Approximate values from a learned model

Within ML-r²SCAN, Mg₄PtNi₂ in No. 166 is found to have a bulk modulus K of 83 GPa. Within ML-r²SCAN, Mg2Sc3Al4Cu9Au6 in P-3m1 is found to have a bulk modulus K of 120 GPa. Within ML-r²SCAN+rVV10, MgPdO3 in P-31c is found to have a bulk modulus K of 163 GPa. Na₄BaTi₂Si₁₀B₂O₃₀ in No. 2 was studied in ML-r²SCAN, where its bulk modulus K equals 81 GPa. Ti5MoSn2 in P42/mcm was studied in ML-r²SCAN, where its bulk modulus K equals 128 GPa. Within ML-r²SCAN, Li3Y3Cu3O8 in R3m is found to have a bulk modulus K of 102 GPa. Within ML-PBEsol, Ca₄Ga₆Sn₈As₆S₉ in No. 166 is found to have a bulk modulus K of 56 GPa. Li₂RhAl in No. 216 was studied in ML-r²SCAN, where its bulk modulus K equals 87 GPa. Within ML-r²SCAN, Co₅RhGa₆ in No. 65 is found to have a bulk modulus K of 184 GPa. Within ML-r²SCAN, Mn₃In₄Au in No. 139 is found to have a bulk modulus K of 70 GPa. SrRuBe₃ in No. 107 was studied in ML-r²SCAN, where its bulk modulus K equals 55 GPa. Within ML-r²SCAN, HfMnCo2Sb2 in I-42d is found to have a bulk modulus K of 132 GPa. Within ML-r²SCAN, LiBeGa₂Ti₄N₇ in No. 160 is found to have a bulk modulus K of 214 GPa. Y₂TiGe₃Ir₃Pt in No. 166 was studied in ML-r²SCAN, where its bulk modulus K equals 166 GPa. CaRh₁₆Si₁₅ in No. 8 was studied in ML-r²SCAN, where its bulk modulus K equals 197 GPa. Within ML-r²SCAN, ordered SrZr₀.₅Ti₀.₅O₃ in No. 14 is found to have a bulk modulus K of 172 GPa.